Output of a DFT surrogate for known or invented materials (not simulated directly):

| Crystal | Space group | Case | Method | Surface energy per unit area [J/m²] |
|---|---|---|---|---|
| Sc4PtSi4(001) surface | C2/m, no. 12 | - | ML-r2SCAN | 1.46 |
| Ba2Mg6Ga3Pt3N | Cmmm | (100) surface | ML-r2SCAN | 0.82 |